crystal; space group; theory; G-modulus [GPa]
GaGeSbO6; P42nm; ML-r²SCAN+U; 125